Output of a DFT surrogate for real and hypothetical materials (not first-principles results):

With ML-r²SCAN, we obtain for amorphous Te44Mg38Sr18 oxynitride with 21% N (remark: a learned potential made the glass) a predicted gap with tail states of 2.38 eV.
With ML-r2SCAN+rVV10, we obtain for Ce(111) on top of C(110) (diamond structure) (remark: this method failed a lab check) a work of separation of 4.76 J/m².
Calculations on non-crystalline (Si₀.₆₂Sn₀.₃₈)O₂ with ML-r²SCAN (remark: a learned potential made the glass) yield a formation energy of -2.55 eV/atom.
Calculations on Sr6Al21Ni6Ag3Rh8 (P-4m2) with ML-r²SCAN yield a plasma frequency of 3.57 eV.
Calculations on RbNbF₆ (R3̄, No. 148) with ML-r²SCAN (remark: without LO-TO splitting) yield a highest zone-center phonon frequency of 666 cm⁻¹.
With ML-r2SCAN+rVV10, we obtain for the cubic BaMoO₃(100)/SiO₂(101) [P4₁2₁2] interface (remark: this method failed a lab check) a work of separation of 2.34 J/m².
Calculations on the SrₓPb₁₋ₓZrO₃ (x = 0.5)/LaLuO₃ heterojunction grown on SrSnO₃(001) with an ML model of a dielectric-dependent hybrid+SOC (remark: this method failed a lab check) yield a hole barrier from the first layer into the second of 0.39 eV.
With ML-r²SCAN, we obtain for a neutral Pd vacancy in ThPd3 (P63/mmc) (Pd-rich) a formation energy of 1.72 eV.